Machine-learning estimates, not calculations

Calculations on a film of YSi2(11-20) [P6/mmm] on CuAlSe2(110) [I-42d] with surrogate r²SCAN+rVV10 (remark: this method failed a lab check: work of separation) yield a work per unit area to separate the interface into two free surfaces of 0.6 J/m2.

With surrogate r²SCAN+rVV10, we obtain for a film of CoAl(110) [Pm-3m] on TlCl(110) [Pm-3m] (remark: this method failed a lab check: work of separation) a work per unit area to separate the interface into two free surfaces of 0.7 J/m2.

With surrogate r²SCAN+rVV10, we obtain for Pm-3m TmAu(100) on P4/nmm BaHBr(001) (remark: this method failed a lab check: work of separation) a work per unit area to separate the interface into two free surfaces of 0.6 J/m2.

With surrogate r²SCAN+rVV10, we obtain for a film of FeNi(101) [P4/mmm] on ThSiO4(110) [I4_1/amd] (remark: this method failed a lab check: work of separation) a work per unit area to separate the interface into two free surfaces of 1.2 J/m2.

With surrogate r²SCAN+rVV10, we obtain for P4/nmm TaMoN(001) on Im-3m Li(110) a work per unit area to separate the interface into two free surfaces of 1.6 J/m2.

Calculations on a film of ZrMo2(110) [Fd-3m] on Be2C(111) [Fm-3m] with surrogate r²SCAN+rVV10 (remark: this method failed a lab check: work of separation) yield a work per unit area to separate the interface into two free surfaces of 2.4 J/m2.

With surrogate r²SCAN+rVV10, we obtain for a film of TaS2(0001) [P6_3/mmc] on NdZn(111) [Pm-3m] a work per unit area to separate the interface into two free surfaces of 2.4 J/m2.

With surrogate r²SCAN+rVV10, we obtain for P-3m1 La2O2Se(0001) on R-3m KErS2(0001) a work per unit area to separate the interface into two free surfaces of 0.3 J/m2.

With surrogate r²SCAN+rVV10, we obtain for a film of Ti5Te4(100) [I4/m] on PbS(110) [Fm-3m] (remark: this method failed a lab check: work of separation) a work per unit area to separate the interface into two free surfaces of 0.4 J/m2.

With surrogate r²SCAN+rVV10, we obtain for a film of Ti2GaN(0001) [P6_3/mmc] on ZrSe3(001) [P2_1/m] (remark: this method failed a lab check: work of separation) a work per unit area to separate the interface into two free surfaces of 3.1 J/m2.

With surrogate r²SCAN+rVV10, we obtain for Fm-3m RbI(110) on I41/a CaZnF4(112) a work per unit area to separate the interface into two free surfaces of 0.4 J/m2.

With surrogate r²SCAN+rVV10, we obtain for AgMg(110) deposited on brookite-type TiO2(110) (remark: this method failed a lab check: a work of adhesion's change between two substrates) a reversible work per unit area to separate the interface into two free surfaces of 1.3 J/m2.

With surrogate r²SCAN+rVV10, we obtain for a film of Tm(10-10) [P6_3/mmc] on Ca4Bi2O(001) [I4/mmm] (remark: this method failed a lab check: work of separation) a work per unit area to separate the interface into two free surfaces of 1 J/m2.

With surrogate r²SCAN+rVV10, we obtain for a film of HfO2(010) [Pbca] on BaGeF6(10-10) [R-3m] a work per unit area to separate the interface into two free surfaces of 0.9 J/m2.

Calculations on a film of FePd(101) [P4/mmm] on HoHg(111) [Pm-3m] with surrogate r²SCAN+rVV10 yield a work per unit area to separate the interface into two free surfaces of 3.1 J/m2.

Calculations on a film of Mo2N(001) [I4_1/amd] on LuS(100) [Fm-3m] with surrogate r²SCAN+rVV10 yield a work per unit area to separate the interface into two free surfaces of 1.8 J/m2.